At the ML-r2SCAN+rVV10 on a learned potential's paths level, Ag migration by the interstitial mechanism in AgCa2AlSe4 (I-42m) (charge: 1, path: the easiest) shows an activation energy for migration of 0.05 eV.